Machine-learning estimates, not calculations

| compound | functional | remark | work of separation [J/m²] |
|---|---|---|---|
| cubic MgTe$_2$ (100)/SiO$_2$ (001) [P4$_1$2$_1$2] interface | surrogate r2SCAN+rVV10 | - | 1.76 |
| Im-3m Ta(110) on I4/mcm Mo5Ge3(110) | surrogate r2SCAN+rVV10 | - | 4.45 |
| P6/mmm YB2(10-11) on C2/m Nb2Se(001) | surrogate r2SCAN+rVV10 | - | 1.66 |
| tetragonal MoO$_2$ (101)/CrB-type NiB (010) interface | surrogate r2SCAN+rVV10 | - | 1.79 |
| hexagonal Nd (0001)/monoclinic TaSb$_2$ (10$\bar{1}$) interface | surrogate r2SCAN+rVV10 | - | 2.07 |
| P63/mmc Hf(0001) on Fd-3m SrPd2(110) | surrogate r2SCAN+rVV10 | - | 3.61 |
| orthorhombic Cu$_2$SnTe$_3$ (121)/rhombohedral AgScO$_2$ (0001) interface | surrogate r2SCAN+rVV10 | this method failed a lab check: work of separation | 1.48 |
| CuZn(110) on YVO4(100) (zircon structure) | surrogate r2SCAN+rVV10 | this method failed a lab check: a work of adhesion's change between two substrates | 0.57 |
| orthorhombic Pd$_3$S (110)/trigonal BeF$_2$ (10$\bar{1}$1) interface | surrogate r2SCAN+rVV10 | this method failed a lab check: work of separation | 0.54 |
| Pm-3n Mo3Ge(100) on I4/mcm Mo5Si3(100) | surrogate r2SCAN+rVV10 | - | 4.45 |
| Cmcm ZrGe2(021) on Pm-3m RuAl(111) | surrogate r2SCAN+rVV10 | - | 4.31 |
| Sr (111) on a B-ended VB$_2$ (0001) substrate | surrogate r2SCAN+rVV10 | this method has passed no lab check, and failed one on pairs that react | 2.94 |
| Fm-3m Ca(100) on I4/mmm VNi3(001) | surrogate r2SCAN+rVV10 | - | 2.37 |
| Cmcm CaTi2O4(001) on Pna21 ZnCl2(110) | surrogate r2SCAN+rVV10 | this method failed a lab check: work of separation | 1.55 |
| tetragonal Ti$_5$Se$_4$ (110)/rhombohedral RbNdSe$_2$ (10$\bar{1}$1) interface | surrogate r2SCAN+rVV10 | this method failed a lab check: work of separation | 0.46 |
| tetragonal VNi$_3$ (001)/orthorhombic AlInN$_2$ (110) [wurtzite (10-10)] interface | surrogate r2SCAN+rVV10 | this method failed a lab check: work of separation | 2.87 |
| trigonal V$_6$C$_5$ (0001)/hexagonal TaB$_2$ (10$\bar{1}$1) interface | surrogate r2SCAN+rVV10 | - | 4.37 |
| hexagonal Ru (0001)/cubic SnTe (100) interface | surrogate r2SCAN+rVV10 | this method failed a lab check: work of separation | 2.22 |
| tetragonal Nb$_3$B$_2$ (110)/hcp Er (0001) interface | surrogate r2SCAN+rVV10 | - | 3.89 |
| hexagonal AlB$_2$ (0001)/orthorhombic BaPd (111) interface | surrogate r2SCAN+rVV10 | - | 2.21 |
| cubic TaC (100)/cubic HfB$_{12}$ (100) interface | surrogate r2SCAN+rVV10 | - | 3.19 |
| tetragonal TiAl$_3$ (001)/cubic ScAl$_3$ (100) interface | surrogate r2SCAN+rVV10 | - | 3.3 |
| delafossite PtCoO$_2$ (0001)/face-centered cubic Au (110) interface | surrogate r2SCAN+rVV10 | - | 3.57 |
| rhombohedral GeSb$_2$Te$_4$ (0001)/cubic LiCl (100) interface | surrogate r2SCAN+rVV10 | - | 0.25 |
| orthorhombic Ca$_2$Sn (100)/trigonal Nd$_2$O$_2$Se (0001) interface | surrogate r2SCAN+rVV10 | - | 0.86 |
| Ta (110) on an YAlO$_3$ (001) substrate | surrogate r2SCAN+rVV10 | this method failed a lab check: a work of adhesion's change between two substrates | 2.12 |
| P63/mmc Co(0001) on P-3m1 SiTe2(0001) | surrogate r2SCAN+rVV10 | - | 1.92 |
| K2NiF4-type Ba$_2$ZrS$_4$ (001)/rhombohedral Fe$_2$O$_3$ (10$\bar{1}$1) interface | surrogate r2SCAN+rVV10 | - | 1.04 |
| Co2Si-type Ni$_2$Ge (001)/bixbyite Lu$_2$O$_3$ (110) interface | surrogate r2SCAN+rVV10 | this method failed a lab check: work of separation | 2.12 |
| Fd-3m ZrMo2(100) on Pm-3m LaMg(110) | surrogate r2SCAN+rVV10 | - | 2.71 |
| orthorhombic SrSn (010)/orthorhombic InBr (110) interface | surrogate r2SCAN+rVV10 | this method failed a lab check: work of separation | 0.61 |
| TiSi$_2$ (001) [Cmcm]/face-centered cubic Al (110) interface | surrogate r2SCAN+rVV10 | - | 1.78 |